# Values estimated by a neural network for real and hypothetical materials (not calculations)

TiNiB4 (P6/mmm) was studied in ML-DFT-r2SCAN, where its ρλ product along the least favorable axis equals 37.1 ×10⁻¹⁶ Ω m². Within ML-DFT-r2SCAN, Ca2CuAs6 (Amm2) is found to have a ρλ product along the least favorable axis of 157 ×10⁻¹⁶ Ω m². Within ML-DFT-r2SCAN, Sc3TaAl8Au24 (P6_3mc) is found to have a ρλ product along the least favorable axis of 32.3 ×10⁻¹⁶ Ω m². Hf6PtRh2 (P-62m) was studied in ML-DFT-r2SCAN, where its ρλ product along the least favorable axis equals 27.7 ×10⁻¹⁶ Ω m². Ti5Be2Al3Pd5 (Amm2) was studied in ML-DFT-r2SCAN, where its ρλ product along the least favorable axis equals 58 ×10⁻¹⁶ Ω m². Within ML-DFT-r2SCAN, OPdPb (P-62m) is found to have a ρλ product along the least favorable axis of 115 ×10⁻¹⁶ Ω m². YbIrCuSi2 (I-4m2) was studied in ML-DFT-r2SCAN, where its ρλ product along the least favorable axis equals 14.6 ×10⁻¹⁶ Ω m². Within ML-DFT-r2SCAN, Ba2Ir6SbTe (C2/m) is found to have a ρλ product along the least favorable axis of 65 ×10⁻¹⁶ Ω m². Ca2GaSnN (P4/mmm) was studied in ML-DFT-r2SCAN, where its ρλ product along the least favorable axis equals 32.7 ×10⁻¹⁶ Ω m². Ca3Ag4Al2 (C2/m) was studied in ML-DFT-r2SCAN, where its ρλ product along the least favorable axis equals 29.4 ×10⁻¹⁶ Ω m². Within ML-DFT-r2SCAN, Mg5Sc4In3Pt22 (P4/mmm) is found to have a ρλ product along the least favorable axis of 24.1 ×10⁻¹⁶ Ω m². Ta5V5Ru2 (C2/m) was studied in ML-DFT-r2SCAN, where its ρλ product along the least favorable axis equals 14.4 ×10⁻¹⁶ Ω m². Within ML-DFT-r2SCAN, ScMoReC3 (P63mc) is found to have a ρλ product along the least favorable axis of 47.8 ×10⁻¹⁶ Ω m². Within ML-DFT-r2SCAN, Ca16Mg3GaRh8 (R-3m) is found to have a ρλ product along the least favorable axis of 37.4 ×10⁻¹⁶ Ω m². Within ML-DFT-r2SCAN, Ba2NiFe (Amm2) is found to have a ρλ product along the least favorable axis of 79 ×10⁻¹⁶ Ω m². La6B2AsTe3 (P2) was studied in ML-r²SCAN+rVV10, where its ρλ product along the least favorable axis equals 95 ×10⁻¹⁶ Ω m².